These calculated values have been blurred a little, so none is exact

{"compound": "wurtzite AlN", "system": "first-neighbour pair formed by substitutional Ge on the Al site and one Be atom in place of a host Al atom", "method": "approximate HSE06", "binding energy for E_F pinned at the conduction band's bottom [eV]": -0.04}
{"compound": "monoclinic HfO2", "system": "C at a site normally held by O in the first coordination shell of one F atom in place of a host O atom", "method": "approximate HSE06", "binding energy of the pair in charge state +2 [eV]": -0.03}
{"compound": "θ-Al2O3", "system": "F_O + V_O complex in charge state +1", "method": "approximate HSE06", "remark": "At the highest saddle the closed shell isn't the lowest electronic state", "kinetic barrier to long-range diffusion (along [0 1 0]) [eV]": 4.15}
{"compound": "wurtzite GaN", "space_group": "P63mc", "system": "Al replacing a Ga atom next to a Ga vacancy", "method": "approximate HSE06", "charge-conserving binding energy for Al_Ga(0) + v_Ga(0) → Al_Ga–v_Ga(0) [eV]": 0.03}